Approximate values from a learned model for known or invented materials

Pm-3m TlCl(100) on Cmce Bi2TeO6(110) by ML-r2SCAN+rVV10 (remark: this method failed a lab check) -> work of separation (WoS) 0.51 J m⁻²
NbB (001) deposited on CaAl4O7 (110) by ML-r2SCAN+rVV10 (remark: this method failed a lab check) -> work of separation (WoS) 2.24 J m⁻²
ZrTe (10-10) deposited on BaHfN2 (001) by ML-r2SCAN+rVV10 (remark: this method failed a lab check) -> work of separation (WoS) 0.60 J m⁻²
Pm-3m YMg(110) on Fd-3m LuIr2(111) by ML-r2SCAN+rVV10 (remark: this method failed a lab check) -> work of separation (WoS) 3.92 J m⁻²
TmNiSb (110) deposited on ZrSiO4 (100) by ML-r2SCAN+rVV10 (remark: this method failed a lab check) -> work of separation (WoS) 1.45 J m⁻²
Fd-3m CoAl2O4(110) on P43212 ZnP2(001) by ML-r2SCAN+rVV10 (remark: this method failed a lab check) -> work of separation (WoS) 0.95 J m⁻²
MnIr (110) deposited on Cu2ZnSiTe4 (001) by ML-r2SCAN+rVV10 (remark: this method failed a lab check) -> work of separation (WoS) 2.08 J m⁻²
MgSiN2 (010) deposited on cubic SrZrO3 (100) by ML-r2SCAN+rVV10 (remark: this method failed a lab check) -> work of separation (WoS) 2.65 J m⁻²
TbAs (100) deposited on Rb2Se3 (010) by ML-r2SCAN+rVV10 (remark: this method failed a lab check) -> work of separation (WoS) 0.55 J m⁻²
SrMg2N2 (0001) deposited on Hf (10-11) by ML-r2SCAN+rVV10 (remark: this method failed a lab check) -> work of separation (WoS) 2.36 J m⁻²
NiAl (110) deposited on ZnSe (100) by ML-r2SCAN+rVV10 (remark: this method failed a lab check) -> work of separation (WoS) 1.15 J m⁻²
Y2Ge2O7 (100) deposited on ScN (100) by ML-r2SCAN+rVV10 (remark: this method failed a lab check) -> work of separation (WoS) 1.18 J m⁻²
Ba3Nb2O8 (0001) deposited on Ni2In3 (0001) by ML-r2SCAN+rVV10 (remark: this method failed a lab check) -> work of separation (WoS) 0.77 J m⁻²
MgAl2O4 (110) deposited on RuS2 (100) by ML-r2SCAN+rVV10 (remark: this method failed a lab check) -> work of separation (WoS) 1.20 J m⁻²
IrO2 (100) deposited on Bi2Se3 (0001) by ML-r2SCAN+rVV10 (remark: this method failed a lab check) -> work of separation (WoS) 0.57 J m⁻²
I4/mmm La2BiO2(103) on Imma NiFe2O4(100) [spinel (110)] by ML-r2SCAN+rVV10 (remark: this method failed a lab check) -> work of separation (WoS) 1.87 J m⁻²
IrO2 (101) deposited on V3S (110) by ML-r2SCAN+rVV10 (remark: this method failed a lab check) -> work of separation (WoS) 4.34 J m⁻²
GeSe (100) deposited on Fe (110) by ML-r2SCAN+rVV10 (remark: this method failed a lab check) -> work of separation (WoS) 2.15 J m⁻²
Ba3SnO (110) deposited on InP (110) by ML-r2SCAN+rVV10 (remark: this method failed a lab check) -> work of separation (WoS) 0.97 J m⁻²
PrNbO4 (22-1) deposited on GdAlO3 (110) by ML-r2SCAN+rVV10 (remark: this method failed a lab check) -> work of separation (WoS) 2.19 J m⁻²
P6/mmm YSi2(10-10) on Pm-3n Nb3Sn(100) by ML-r2SCAN+rVV10 (remark: this method failed a lab check) -> work of separation (WoS) 3.46 J m⁻²
Hf2S (10-12) deposited on BaMg2As2 (0001) by ML-r2SCAN+rVV10 (remark: this method failed a lab check) -> work of separation (WoS) 1.80 J m⁻²
Fddd Sc2Te3(001) on F-43m YNiBi(110) by ML-r2SCAN+rVV10 (remark: this method failed a lab check) -> work of separation (WoS) 1.20 J m⁻²
P-3m1 Co2AlSi2(01-11) on R-3c IrF3(10-11) by ML-r2SCAN+rVV10 (remark: this method failed a lab check) -> work of separation (WoS) 2.84 J m⁻²
Cu2GeS3 (010) deposited on BaF2 (110) by ML-r2SCAN+rVV10 (remark: this method failed a lab check) -> work of separation (WoS) 0.58 J m⁻²
IrO2 (101) deposited on Hg2GeSe4 (001) by ML-r2SCAN+rVV10 (remark: this method failed a lab check) -> work of separation (WoS) 0.82 J m⁻²
F-43m CdSe(100) on P-62m CaAgAs(10-10) by ML-r2SCAN+rVV10 (remark: this method failed a lab check) -> work of separation (WoS) 1.32 J m⁻²
Th3P4 (110) deposited on YbPd (110) by ML-r2SCAN+rVV10 (remark: this method failed a lab check) -> work of separation (WoS) 2.08 J m⁻²
Pm-3m Ni3Ge(111) on F-43m CdSe(100), fit 3 by ML-r2SCAN+rVV10 (remark: this method failed a lab check) -> work of separation (WoS) 1.56 J m⁻²
Fd-3m ZrW2(111) on P63/mcm Nb5N6(0001), fit 2 by ML-r2SCAN+rVV10 (remark: this method failed a lab check) -> work of separation (WoS) 4.44 J m⁻²
TiAl (001) deposited on BaNb4O6 (001) by ML-r2SCAN+rVV10 (remark: this method failed a lab check) -> work of separation (WoS) 2.83 J m⁻²
Ba2ZrO4 (001) deposited on LaSb (100) by ML-r2SCAN+rVV10 (remark: this method failed a lab check) -> work of separation (WoS) 0.71 J m⁻²